These calculated values have been blurred a little, so none is exact.

With the approximate DFT (r2SCAN) functional, the lowest energy found relative to the nearest pair (charge 0, 4.13 Å apart) for the F–N complex (F<sub>O</sub>–N<sub>O</sub>) in rutile tin(IV) oxide (#136) works out to 0.2 eV.
In approximate DFT (r2SCAN), the migration barrier (in all three dimensions) associated with V<sub>Ca</sub>-mediated Mg<sub>Ca</sub> diffusion in fluorite-type calcium difluoride (charge state -2) is 1.36 eV.
Approximate r²SCAN+rVV10 puts the work of separation for rhombohedral Al<sub>2</sub>O<sub>3</sub>(0001)/rhombohedral MoS<sub>2</sub>(0001) at 0.1 J/m².
Based on approximate HSE06 + spin-orbit coupling, the electron barrier from the first layer into the second for the CdTe<sub>0.0625</sub>S<sub>0.9375</sub>–Hg<sub>0.375</sub>Mg<sub>0.625</sub>S<sub>0.5625</sub>Se<sub>0.4375</sub> heterointerface grown on InP(001) is estimated at 0.25 eV.
What does approximate DFT (r2SCAN) give for the energy relative to the main interface site (in place of Si, in the interior of Si) of N in place of Ge or Si at the interface of Si0.5Ge0.5 on Si(001) (1.69×10¹⁴ per cm²) (remark: another sort of site lies lower; the alloy is an ordered stand-in)? about 0.10 eV.
Here the electron barrier from the lower sheet into the upper for the PdS<sub>2</sub>/MoSe<sub>2</sub> vdW heterojunction is given by approximate r²SCAN+rVV10 with HSE06 band edges as -0.9 eV.
The approximate DFT (r2SCAN) number for the segregation energy (from the interior of In0.5Ga0.5P) of an interstitial fluorine atom at the interface of In<sub>0.5</sub>Ga<sub>0.5</sub>P grown on (001)-oriented GaAs (areal density 1.56 × 10¹⁴ cm⁻²) is about -0.28 eV.
According to approximate DFT (r2SCAN), the free energy of segregation to grain boundaries for the Ba impurity in Ir at T = 750 K equals about -3.4 eV.
Evaluating the conduction offset (film less substrate) for the RuS<sub>2</sub>(100)/cubic C(100) interface with approximate r²SCAN+rVV10 with HSE06 band edges gives -4.27 eV.
Note that the approximate hybrid DFT (HSE06) binding energy (positive if they attract) (between neutral defects) for Li on Zn's site next to N on O's site in InGaZnO4 (P2/m, an ordered alloy) is about 0.1 eV.
In the case of the Mn–Li complex (Mn<sub>Ga</sub>–Li<sub>i</sub>) in wurtzite gallium mononitride (#186), the binding energy (positive if they attract) (Mn_Ga(+1) + Li_i(+1) → Mn_Ga–Li_i(+2)) from approximate hybrid DFT (HSE06) is 0.17 eV.
The approximate r²SCAN+rVV10 with HSE06 band edges electron barrier from the lower sheet into the upper for the MoTeSe/WS<sub>2</sub> vdW heterojunction is -0.32 eV.
Q: What is the approximate hybrid DFT (HSE06) transition level above valence band (+8/+6) for the C–W complex (C<sub>O</sub>–W<sub>Hf</sub>) in ordered Hf<sub>0.5</sub>Zr<sub>0.5</sub>O<sub>2</sub> (#7, ordered alloy) (remark: the host may rearrange around C_O–W_Hf(+8); C_O–W_Hf(+8) may not be converged; the host may rearrange around C_O–W_Hf(+6); C_O–W_Hf(+6) may not be converged)? A: about 1.7 eV.
The short answer is that the approximate hybrid DFT (HSE06) binding energy (positive if they attract) (Al_Si(-1) + v_O(+2) → Al_Si–v_O(+1)) for the Al–vacancy complex (Al<sub>Si</sub>–V<sub>O</sub>) in hafnon (hafnium(IV) silicate) is about 1.07 eV.
For O in place of As or P at the interface of In0.5Ga0.5As on InP(001) (1.43×10¹⁴ per cm²), the segregation energy (from the interior of In0.5Ga0.5As) at the approximate hybrid DFT (HSE06) level of theory is about -0.21 eV.
With approximate DFT (r2SCAN), the upper bound on the migration barrier (in all three dimensions) for Zr<sub>i</sub> migration in wurtzite gallium mononitride (charge state +4) (remark: In r2SCAN a form with the displaced host atom further from the guest, or the host further rearranged, lies up to 0.2 eV below the lowest compact form) is about 1.93 eV.
The approximate DFT (r2SCAN) free energy of segregation to grain boundaries for the Sn impurity in Cu at T = 650 K is -0.4 eV.
